Surrogate-model predictions

At the surrogate r2SCAN+rVV10 level, a cubic TaN (100)/Nd (0001) junction shows a work of separation of 2.3 J/m².